A fitted model's guesses for materials that may not exist.

## Y2Co3NiP4 in P-4m2
ML-DFT-r2SCAN results
bulk modulus: 164 GPa